compound & space group & theory & estimated E$_g$^dir [eV] \\
\hline
NbTi$_2$Ni$_3$KO$_{12}$ & R3m & ML-HSE06 hybrid DFT & 1.83 \\